Ba5Ir2Zn2 [Cmce]
functional: ML-r²SCAN
plasma energy: 1.76 eV

LaMgAuIn [F-43m]
functional: ML-r²SCAN
plasma energy: 5.37 eV